Surrogate-model predictions

- Pm-3m LaCd(111) on I4/mmm Na2HgO2(110): ML-predicted r²SCAN+rVV10 (remark: this method failed a lab check: work of separation) work of separation 2.3 J/m²
- dicobalt silicide (001) (Pnma)/cesium germanium iodide (11-20) (R3m) interface: ML-predicted r²SCAN+rVV10 (remark: this method failed a lab check: work of separation) work of separation 0.9 J/m²
- Fm-3m Rb2O(110) on Pnma LaInO3(100): ML-predicted r²SCAN+rVV10 work of separation 1.2 J/m²
- NdHg(111) (Pm-3m)/alumina(0001) (R-3c) interface: ML-predicted r²SCAN+rVV10 (remark: this method failed a lab check: work of separation) work of separation 1.8 J/m²